cubic ZnTe(111)B with a cubic BP(110) overlayer by ML-r²SCAN+rVV10 with HSE06 band edges → VBO (film − the substrate) -0.1 eV
cubic BaO(100) with a cubic PbTe(100) overlayer by ML-r²SCAN+rVV10 with HSE06 band edges → VBO (film − the substrate) 1.1 eV
P42/m PdS(110) on P312 SrGeTeO6(11-20) by ML-r²SCAN+rVV10 with HSE06 band edges → VBO (film − the substrate) 2.3 eV
C2221 Y3TaO7(110) on Fm-3m PbTe(100) by ML-r²SCAN+rVV10 with HSE06 band edges → VBO (film − the substrate) -3.0 eV
R-3m Ca2AsI(10-14) on Fm-3m SrF2(110) by ML-r²SCAN+rVV10 with HSE06 band edges → VBO (film − the substrate) 6.2 eV
kesterite-type Cu₂ZnSnS₄(001) with a tetragonal BaSe₃(001) overlayer by ML-r²SCAN+rVV10 with HSE06 band edges → VBO (film − the substrate) -0.7 eV
tetragonal InGaSb₂(100) [zincblende (110)] with a rhombohedral CaGa₂As₂(202̄5) overlayer by ML-r²SCAN+rVV10 with HSE06 band edges → VBO (film − the substrate) 0.7 eV
tetragonal SrCu₂O₂(100) with a monoclinic Ba₂ZnO₃(001) overlayer by ML-r²SCAN+rVV10 with HSE06 band edges → VBO (film − the substrate) -1.2 eV
polar orthorhombic ZrO₂(210) with a cubic K₂SiF₆(111) overlayer by ML-r²SCAN+rVV10 with HSE06 band edges → VBO (film − the substrate) -3.6 eV
orthorhombic CoAsS(010) with an orthorhombic perovskite KNbO₃(010) overlayer by ML-r²SCAN+rVV10 with HSE06 band edges → VBO (film − the substrate) -2.3 eV
orthorhombic CaTiO₃(001) with an orthorhombic Li₂PdO₂(001) overlayer by ML-r²SCAN+rVV10 with HSE06 band edges → VBO (film − the substrate) 1.5 eV
Pbam PbZrO3(100) on P63/mmc MoSe2(0001) by ML-r²SCAN+rVV10 with HSE06 band edges → VBO (film − the substrate) -0.1 eV
B3 BeTe(110) with an orthorhombic InSbS₃(001) overlayer by ML-r²SCAN+rVV10 with HSE06 band edges → VBO (film − the substrate) -1.5 eV
cubic TiNiSn(110) with a trigonal MgCl₂(0001) overlayer by ML-r²SCAN+rVV10 with HSE06 band edges → VBO (film − the substrate) -4.8 eV
Fm-3m CaSe(100) on F-43m AlAs(110) by ML-r²SCAN+rVV10 with HSE06 band edges → VBO (film − the substrate) -0.5 eV
β-TeO₃(112̄0) with a sillenite-type Bi₁₂SiO₂₀(100) overlayer by ML-r²SCAN+rVV10 with HSE06 band edges → VBO (film − the substrate) 2.1 eV
rhombohedral CaUO₄(011̄2) with an orthorhombic BaZnF₄(010) overlayer by ML-r²SCAN+rVV10 with HSE06 band edges → VBO (film − the substrate) -2.0 eV
orthorhombic BaB₂Se₆(001) with an orthorhombic ThS₂(001) overlayer by ML-r²SCAN+rVV10 with HSE06 band edges → VBO (film − the substrate) 0.6 eV
tetragonal CuInSe₂(110) with an orthorhombic Ag₂GeO₃(011) overlayer by ML-r²SCAN+rVV10 with HSE06 band edges → VBO (film − the substrate) -0.7 eV
orthorhombic RbO(011) with a tetragonal InGaSb₂(100) [zincblende (110)] overlayer by ML-r²SCAN+rVV10 with HSE06 band edges → VBO (film − the substrate) 0.5 eV
rhombohedral AlF₃(101̄4) with a SnSe(010) (Cmcm) overlayer by ML-r²SCAN+rVV10 with HSE06 band edges → VBO (film − the substrate) 7.0 eV
anti-K2NiF4-type Ca₄P₂O(001) with a cubic AgBr(100) overlayer by ML-r²SCAN+rVV10 with HSE06 band edges → VBO (film − the substrate) -0.5 eV
P-4m2 AlInAs2(112) [zincblende (110)] on I-42d MgGeP2(001) by ML-r²SCAN+rVV10 with HSE06 band edges → VBO (film − the substrate) 0.3 eV
La₃NbS₇(001) (Cmcm) with a B1 KF(100) overlayer by ML-r²SCAN+rVV10 with HSE06 band edges → VBO (film − the substrate) -4.1 eV